Machine-learning estimates, not calculations

* monoclinic HfO₂, In-Y pair (In_Hf–Y_Hf): ML-predicted DFT-HSE06 association energy (Fermi energy at mid-gap, energy released on pairing) -0.15 eV
* 4H-SiC (space group P63mc), Be on C's site next to vanadium (V, which isn't a vacancy) on Si's site: ML-DFT-HSE06 association energy ((Be_C-vanadium_Si)′′ from Be_C′′ + vanadium_Si×, energy released on pairing) 0.62 eV